Estimates, from a fitted model

Columns: ML-estimated formation energy [eV/atom]; ML-estimated Debye temperature [kelvins]
Ba4Sc3Fe3OF24 -3.7 344
strontium nitride -0.70 292
NaCo2 intermetallic 0.16 320
Rh5V -0.20 457
magnesium tungsten oxide MgW6O13 -2.1 438
Cu1 S3 Se1 -0.09 248
Nd7 Rb1 Se2 Te9 -1.8 187
magnesium antimonide Mg5Sb3 -0.48 238
Ta3Zn4 intermetallic [#139] -0.11 334
Fe7B4Se3O19 -1.7 427
zinc silver tin telluride ZnAg2SnTe4 -0.25 172
Cl4 I6 Mg1 Rb2 Sr3 -2.1 143
Mn17Gd2 intermetallic -0.07 372
As4 Sc1 -0.54 308
iron zirconium oxide Fe2ZrO4 -2.4 444
tantalum germanide Ta5Ge3 [#193] -0.40 334
sodium rhenium sulfide NaReS4 -0.59 188
CuIn intermetallic -0.07 253
molybdenum monocarbide -0.19 756
As1 Ga7 P6 -0.50 423
lanthanum oxide LaO2 -3.3 412
Pt2 Sb1 -0.36 201
Cd5Pd6 intermetallic -0.44 244
Mo2S -0.40 347
lutetium bromide -2.1 136
RbHf2P3O12 -3.1 427
lanthanum boride LaB2 -0.55 533
Li2 O3 S1 [#14] -2.0 455
terbium nitride TbN2 -1.1 435
Ag3 O4 Sb1 -0.8 213
Ti3Ag6Sb2S12 -0.65 202
O5 Te1 W1 -1.7 287